Rb2KTlBr4 [Amm2, No. 38] | ML-r²SCAN+rVV10 | energy separation between the two lowest conduction bands 0.60 eV
CuInSrSe4 [I-4, No. 82] | ML-r²SCAN+rVV10 | energy separation between the two lowest conduction bands 1.02 eV
Ba(NbF6)(BF4) [Pnma, No. 62] | ML-r2SCAN | energy separation between the two lowest conduction bands 0.00 eV
Ba2GaHV4O14 [P-1, No. 2] | ML-r2SCAN | energy separation between the two lowest conduction bands 0.05 eV
SrMg2(AsO4)2 [R-3, No. 148] | ML-r2SCAN | energy separation between the two lowest conduction bands 1.84 eV
Sb(C4H4P2)(SCP) [P1] | ML-r²SCAN+rVV10 | energy separation between the two lowest conduction bands 0.52 eV
NaMgN [Cmce, No. 64] | ML-r2SCAN | energy separation between the two lowest conduction bands 2.21 eV
NiH35C18Cl3O7 [P-1, No. 2] | ML-r²SCAN+rVV10 | energy separation between the two lowest conduction bands 0.74 eV
BaB2N2S6 [P-1, No. 2] | ML-r²SCAN+rVV10 | energy separation between the two lowest conduction bands 0.36 eV
GeBi2Se2S2 [R-3m, No. 166] | ML-r²SCAN+rVV10 | energy separation between the two lowest conduction bands 0.82 eV
TmSbO4 [P-1, No. 2] | ML-r2SCAN | energy separation between the two lowest conduction bands 1.57 eV
AsOCl3 [P212121, No. 19] | ML-r2SCAN | energy separation between the two lowest conduction bands 0.07 eV
Zn3Ce2ThAs6 [C2/m, No. 12] | ML-r²SCAN+rVV10 | energy separation between the two lowest conduction bands 0.01 eV
AgMgScSe3 [P21/m, No. 11] | ML-r2SCAN | energy separation between the two lowest conduction bands 0.23 eV
RbNaGa2H8 [R-3, No. 148] | ML-r2SCAN | energy separation between the two lowest conduction bands 0.66 eV
Ca4Sb2Se [R3, No. 146] | ML-r2SCAN | energy separation between the two lowest conduction bands 0.08 eV